Formula	Symmetry	Theory	Result
LaAsTh<sub>2</sub>O<sub>4</sub>	P4/nmm	ML-HSE06	estimated band gap E<sub>g</sub> 1.22 eV
PbAg<sub>2</sub>Zr<sub>5</sub> (100) surface	Im-3m	ML-r2SCAN	work function Φ 3.68 eV